* Ho4Bi3 (I-43d): ML-r²SCAN, quasi-harmonic to first order average linear CTE at room temperature (r2SCAN) 14.0 10⁻⁶/K
* orthorhombic CsIOF4 (Pnma), (010) surface plane: ML-GGA-PBEsol ionization potential 7.75 eV
* amorphous Ge29In7Sn11Te53: ML-r²SCAN (remark: a learned potential made the glass) static dielectric constant ε_0 35.1
* LaBO3(100) [Pnma] on top of MgSe(100) [Fm-3m]: ML-r²SCAN+rVV10 with HSE06 band edges hole barrier from LaBO3 into MgSe -2.70 eV
* tetragonal Sr3Cd2Sn11S14 (P4/mmm): ML-r²SCAN+rVV10 (remark: without LO-TO splitting) highest-frequency Γ mode without LO–TO splitting 261 cm-1
* Sr0.5Pb0.5Zr0.25Ti0.75O3/PbHf0.25Ti0.75O3 on SrTiO3(001): an ML model of a dielectric-dependent hybrid + SOC (remark: this method failed a lab check) hole barrier from Sr0.5Pb0.5Zr0.25Ti0.75O3 into PbHf0.25Ti0.75O3 -0.05 eV
* AgMg2AlSe4 (I-42m), Cr on Mg's site: ML-DD-RSH-CAM (remark: further charges may be stable) (0/-) acceptor level above the valence band 2.76 eV
* monoclinic BaV2Si2Ge2O14 (C2/m): ML-r²SCAN (remark: without LO-TO splitting) highest-frequency Γ mode without LO–TO splitting 1055 cm-1
* triclinic C6H4O4N2·H2O (P-1), (001) surface plane: ML-r²SCAN+rVV10 ionization potential 6.36 eV
* tetragonal PdAu6In (I4/mmm), (114) surface plane: ML-r²SCAN work function Φ 4.95 eV
* Al3Co2Ni2Ir3Pt2 (C2/m), (131) surface: ML-r²SCAN surface energy per unit area 2.05 J m⁻²
* triclinic Mn5Ag12CdTe12 (P-1): ML-HSEsol heat of formation -0.28 eV/atom
* Os3MoZn6 (P4/mmm), (110) surface: ML-r²SCAN work function Φ 4.57 eV
* triclinic Sm3GaAgIr3Se11 (P1): ML-r²SCAN r2SCAN electronic dielectric constant 11.9
* hexagonal La3AgGeS7 (P6_3), temp. 300 K: ML-r²SCAN isotopically pure lattice thermal conductivity 2.22 W m-1 K-1
* ZnO/Al0.6875Ga0.3125N on In0.0625Ga0.9375N(0001): ML-HSE06 + SOC (remark: this method failed a lab check) electron barrier from ZnO into Al0.6875Ga0.3125N 1.17 eV
* VSi2 on c-BN(001): ML-r²SCAN areal energy density of the interface 4.16 J m⁻²
* Hf5Sn3–Si(001) interface: ML-r²SCAN areal energy density of the interface 0.34 J m⁻²
* F in Ti at 400 K: ML-r²SCAN grain boundary segregation free energy -0.23 eV
* orthorhombic BaCaZr2O6 (Imm2), oxygen vacancy migration, ion charge: -2, path: the easiest: ML-r²SCAN on a learned potential's paths E_m 0.57 eV
* tetragonal CaPd2Si3 (I4/mmm): ML-r²SCAN heat of formation -0.61 eV/atom
* Hf2N2S (P-3m1), Si on N's site: ML-HSE (remark: further charges may be stable) (0/-) acceptor level above the valence band 1.65 eV
* monoclinic As2S7 (P2_1/c), (010) surface plane, from the bulk band edges: ML-HSE ionization potential 6.45 eV
* orthorhombic Ba8SrTi3Cu4 (Imm2): ML-r²SCAN+rVV10 predicted band-gap energy 0.00 eV
* SrSi(PO4)2 (C2/m), (101) surface: ML-r²SCAN surface energy per unit area 0.75 J m⁻²
* triclinic ordered Ti0.25Zr0.75O2 (P-1), oxygen vacancy migration, ion charge: -2, path: the easiest: ML-r²SCAN on a learned potential's paths E_m 0.77 eV
* orthorhombic ordered In0.5Al0.5N (Pmc2_1), strontium on the aluminum site: an ML model of the study of a defect (r²SCAN, against HSE06's band edges) (remark: further charges may be stable) ΔH_f of the defect at E_F = E_VBM + E_g/2 in its most favorable growth limit 3.60 eV
* amorphous Fe52Ge25Co12B11 alloy: ML-r²SCAN (remark: a learned potential made the glass; the modulus is about 15% above a fully relaxed glass's) E-modulus 128 GPa
* tetragonal CaDy2Se4 (I-42d): ML-HSE high-frequency dielectric constant ε_∞ 7.42
* cubic CaO (burnt lime) (Fm-3m), calcium hopping between interstitial positions, ion charge: 2, path: the easiest: ML-r²SCAN on a learned potential's paths E_m 0.78 eV
* orthorhombic Mg2AsN3 (Cmc2_1), nitrogen vacancy: ML-DD-RSH-CAM (remark: further charges may be stable) (+/0) donor level above the valence band 3.56 eV
* Mg0.6875Hg0.3125Se–Mg0.875Hg0.125Se heterointerface, strained to InP (001): ML-HSE06 + SOC (remark: this method failed a lab check) electron barrier from Hg0.3125Mg0.6875Se into Hg0.125Mg0.875Se 0.48 eV